Surrogate-model predictions

tetragonal Pt₃Ge(112)/hexagonal Nb₄AlC₃(0001) by ML-estimated r2SCAN+rVV10 => work of separation 4.77 J/m²